Estimated by a model fitted to DFT

compound  space group  system  theory  migration barrier [eV]
wurtzite BeO  P6_3mc  V_Be-mediated Ga_Be diffusion, q = -1  surrogate DFT (r2SCAN)  2.02